ML-RPBE predicts that the (001) surface of BaCr2Si2 (I4/mmm) has a hydrogen adsorption energy calculated with the RPBE functional of -0.14 eV.